Rough figures, taken from calculations and perturbed at random

Y substituting for Hf beside a S atom occupying an O site in monoclinic HfO2 (P21/c) was studied in approximate HSE06 (remark: the host may rearrange around S_O–Y_Hf(+5); S_O–Y_Hf(+5) may not be converged; the host may rearrange around S_O(+6); S_O(+6) may not be converged; a level of S_O–Y_Hf may be missing), where its binding energy (positive if they attract) (S_O(+6) + Y_Hf(-1) → S_O–Y_Hf(+5)) equals 1.82 eV.

The Si_Al-V_Al complex in θ-Al2O3 was studied in approximate HSE06 (remark: the host may rearrange around Si_Al–v_Al(+1)), where its binding energy (positive if they attract) (Si_Al(+1) + v_Al(0) → Si_Al–v_Al(+1)) equals -0.24 eV.